According to ML-r2SCAN and r2SCAN+rVV10, LaAgTeO (R-3m) has a static permittivity of 18.0.

At the ML-r²SCAN level, a film of PdGe on GaP (110) shows an interface energy of 0.94 J/m².

At the ML-r2SCAN on a learned potential's paths level, V_B migration in MgPt3B (R-3m, no. 166) (path: the easiest) shows a migration barrier of 1.83 eV.

According to ML-r²SCAN, InZr3N2 (P63/mmc, no. 194) has a shear modulus of 102 GPa.

According to ML-r²SCAN, a neutral N vacancy in SrScHf2N4 (C2/m) (N-rich) has a defect formation energy of 4.28 eV.

At the ML model of the study of a defect (r2SCAN, against HSE06's band edges) level, interstitial Br in CaMgTi2O6 (R3) (remark: further charges may be stable) shows a defect's formation energy in mid-gap, under the growth that favours it of 6.27 eV.

According to ML-r2SCAN+rVV10 with HSE06 band edges, the Ru (0001)/lithium metasilicate-type Li2SiO3 (100) interface has an electron barrier of 3.27 eV.

According to ML-HSE, the point defect Mg_Cu in CaCu2GeSe4 (I-42m, no. 121) (remark: further charges may be stable) has a transition level above valence band (+1/0) of 1.54 eV.

According to ML-r²SCAN, V4NiRu4Rh3 (P-3) has a plasma frequency of 3.07 eV.

According to ML-HSE, Ag3RhF6(100) (C2/m, no. 12) (from the bulk band edges) has an ionization potential of 7.38 eV.

According to ML-r²SCAN, Ta4Zn2C3(0001) (P-3m1, no. 164) has a work function of 4.44 eV.

At the ML-r2SCAN+rVV10 level, CdPtO2(OH)2(001) (P21/c, no. 14) shows an ionization potential of 5.77 eV.